Surrogate-model predictions

At the ML-estimated HSE06 level, the Be_In substitutional defect paired with a vacant In site at nearest-neighbour distance in bixbyite In2O3 shows a binding energy for all-neutral constituents of 1.2 eV.

At the estimated HSE06 level, C on O's site next to S on O's site in θ-Al2O3 (remark: shallow levels aren't counted) shows a +4/+2 thermodynamic level (from VBM) of 1.4 eV.